| crystal | theory | remark | static dielectric constant |
|---|---|---|---|
| a-ZrSiON (24.5 at.% Zr, 12.6 at.% Si, 40.3 at.% O and 22.6 at.% N) | ML-DFT-r2SCAN | a learned potential made the glass | 19.5 |